Estimates, from a fitted model

# ML-estimated volume per atom [Å³ per atom]; ML-estimated highest zone-centre phonon frequency [cm^-1]; ML-estimated Young's modulus [GPa]
TlP3O8: 14.48 1315 46.1
Be0.31Mg0.69O (beryllium magnesium oxide): 8.75 767 292
SrTa2H6O9: 10.25 2702 79
AsAgP2S6: 21.4 578 33.7
K3HPtP2Cl2O6: 17.71 1849 31.3
Zr-Ir compound ZrIr8 (I4/mmm, no. 139): 14.70 213 477
Cs2Hg3Hf3S10: 26.7 397 43.7
Hg0.96O0.85Ga0.15P0.04: 18.16 719 50